Estimated by a model fitted to DFT

4H-SiC (space group P63mc), Ag on Si's site next to C on Si's site by ML-HSE06 => binding energy (positive if they attract) (Ag_Si(-1) + C_Si(0) → Ag_Si–C_Si(-1)) 0.62 eV
alpha-quartz SiO2 (space group P3221), Hf on Si's site next to interstitial C by ML-estimated HSE06 => binding energy (positive if they attract) (Fermi level at the valence band's top) 0.63 eV
hexagonal boron nitride, K–O defect pair (KB–ON) by ML-estimated HSE06 => binding energy (positive if they attract) (K_B(-1) + O_N(+1) → K_B–O_N(0)) 4.04 eV
rutile tin dioxide (space group #136), Li–H defect pair (Li<sub>Sn</sub>–H<sub>i</sub>) by estimated HSE06 => binding energy (positive if they attract) (Li_Sn(-1) + H_i(+1) → Li_Sn–H_i(0)) 1.53 eV
bixbyite indium oxide, vacancy–Cu defect pair (V<sub>O</sub>–Cu<sub>i</sub>) by ML-estimated HSE06 => binding energy (positive if they attract) (Fermi level at the host's own trapped hole's level) -1.32 eV
ordered Hf<sub>0.5</sub>Zr<sub>0.5</sub>O<sub>2</sub> (space group #7), Zn–Na defect pair (Zn<sub>Zr</sub>–Na<sub>i</sub>), atomically ordered alloy by surrogate HSE06 => binding energy (positive if they attract) (between neutral defects) 5.16 eV
β-gallium oxide, complex formed by Sc at the Ga position and interstitial vanadium by ML-estimated HSE06 => binding energy (positive if they attract) (between neutral defects) 0.22 eV
cuprite cuprous oxide, P–vacancy defect pair (PO–VO) by ML-HSE06 => binding energy (positive if they attract) (P_O(0) + v_O(0) → P_O–v_O(0)) 0.3 eV
Ge (germanium), Li–Na defect pair (Li<sub>i</sub>–Na<sub>i</sub>) by surrogate HSE06 => binding energy (positive if they attract) (between neutral defects) 0.05 eV
Si (silicon), Ag–C defect pair (Ag<sub>Si</sub>–C<sub>i</sub>) by ML-predicted HSE06 => binding energy (positive if they attract) (Ag_Si(-1) + C_i(-1) → Ag_Si–C_i(-2)) 1.48 eV
GaAs (gallium arsenide), Lu–W defect pair (LuGa–WGa) by ML-HSE06 => binding energy (positive if they attract) (Lu_Ga(0) + W_Ga(+2) → Lu_Ga–W_Ga(+2)) 0.07 eV
zinc-blende Si<sub>0.5</sub>Ge<sub>0.5</sub> (space group #216), Se–vacancy defect pair (SeSi–VSi), atomically ordered alloy by ML-HSE06 => binding energy (positive if they attract) (Fermi level at the valence band's top) 0.45 eV
InGaZnO<sub>4</sub> (IGZO) (space group #10), Nb–Si defect pair (NbZn–SiGa), atomically ordered alloy by ML-estimated HSE06 => binding energy (positive if they attract) (Nb_Zn(+2) + Si_Ga(+1) → Nb_Zn–Si_Ga(+3)) -0.48 eV
α-alumina (space group #167), Si–Ta defect pair (SiO–TaAl) by ML-estimated HSE06 => binding energy (positive if they attract) (Si_O(+6) + Ta_Al(+2) → Si_O–Ta_Al(+8)) -3.14 eV
C (carbon) (space group #227), Mo–P defect pair (MoC–PC) by ML-predicted HSE06 => binding energy (positive if they attract) (Mo_C(-1) + P_C(0) → Mo_C–P_C(-1)) 2.16 eV
InP (indium phosphide), F–Li defect pair (F<sub>i</sub>–Li<sub>i</sub>) by ML-estimated HSE06 => binding energy (positive if they attract) (F_i(-1) + Li_i(+1) → F_i–Li_i(0)) 0.57 eV